Machine-learned estimates follow: all values approximate what the named method would give, and none is a calculation or measurement. Some random noise has been added.

Question: For the complex formed by a substitutional Mn atom and a Cl interstitial defect in Ge, what is the binding energy Eb (isolated defects minus complex) for neutral defects in ML-HSE06? Answer: 1.38 eV.
Estimated binding energy of the added interstitial for the defect in Ge (germanium) made by adding interstitial manganese to a complex of one vacancy and three N on adjoining lattice sites (remark: all defects neutral) (ML-HSE06): 2.3 eV.
Result for an extra palladium atom between lattice sites held at a cluster of one In substituted next to a vacancy in diamond-cubic Ge (Fd-3m), ML-HSE06 level, capture energy (drop in energy on adding one neutral interstitial to the neutral cluster): about 2.5 eV.
Modelling silicon containing molybdenum at an interstitial site attached to the dopant-decorated vacancy P3V with ML-HSE06, one finds that the interstitial detachment energy (cost of moving the added interstitial far from the cluster, all species neutral) is about 2.49 eV.
According to ML-HSE06, the E<sub>bind</sub> for neutral defects (energy released on pairing) for a pair made of a Ru atom occupying a Si lattice site and a La atom occupying a Si lattice site in zinc-blende SiGe (an ordered alloy) equals 1.14 eV.
This section concerns Cr on Ge's site next to Ni on Ge's site in diamond-cubic Ge (Fd-3m), whose binding energy (positive = bound) for neutral pair from neutral constituents in ML-HSE06 is about 1.08 eV.
